Estimates, from a fitted model

For each compound: ML-estimated lattice thermal conductivity κ_L [W/(m K)]; ML-estimated heat of formation [eV/atom]; ML-estimated bulk modulus [GPa]; ML-estimated thermal conductivity [W/(m K)]
Ta0.6885Ti0.1215NiSb | 3.05, -0.36, 132, 3.30
LiSmS2 | 2.08, -2.07, 49.5, 2.14
Te3AsRh | 2.42, -0.27, 47.2, 1.83
K2Te5 | 0.69, -0.54, 15.7, 0.86
Rh7Sm6Al16 | 4.11, -0.85, 111, 10.8
Cu0.01Bi0.4Sb1.6TeSe2 | 0.70, -0.24, 41.6, 0.69
Ga2Tb5Sb6 | 2.39, -0.99, 65, 7.4
CoP1.98As1.02 | 24.9, -0.37, 150, 19.2
AuMgI | 1.57, -0.71, 27.0, 2.67
La0.89Fe3.99Ru0.01Sb12.02 | 1.51, -0.22, 92, 1.84
Li4Al2Sr3 (No. 15) | 1.89, -0.14, 22.6, 11.4
Cu0.01La0.2Bi1.8Te2S | 0.70, -0.38, 40.3, 0.66
SnSbSe3 | 0.79, -0.35, 37.1, 0.82
Bi4AlMn3Mg3Pr3 | 1.97, -0.55, 53, 1.34
Al0.05B0.95P | 189, -0.54, 161, 153
Mo2CuCe | 6.0, 0.00, 118, 15.8
SnRhTi | 5.5, -0.67, 133, 4.44
Bi4InTe7 | 0.64, -0.22, 39.2, 0.63
InAs0.17Sb0.83 | 6.2, -0.16, 49.4, 5.5
Al0.24In0.76CuTe2 | 3.64, -0.37, 45.2, 2.55
Tm4.8Zr3.2CoIn3 | 3.58, -0.45, 75, 8.2
SnCdSb2 | 2.74, -0.05, 47.9, 3.41
V2YbCd2 | 6.7, -0.04, 79, 7.6
TlSe0.97Te0.03 | 0.463, -0.30, 25.4, 0.393
AgMgP | 1.78, -0.42, 76, 2.02
RuGe0.1Sb2Te0.9 | 1.33, -0.28, 78, 2.08
ZnSr2P2 | 2.38, -1.04, 52, 2.09
K19BeSn3P11 | 0.70, -0.54, 21.1, 0.94
SiGe2S4 | 2.37, -0.51, 21.1, 1.66
Al0.1CuIn0.9Te2 | 3.83, -0.35, 43.7, 3.03
Eu5Al2Sb6 | 1.15, -0.99, 41.1, 1.25
Au3CN7 | 2.43, 0.67, 24.0, 3.81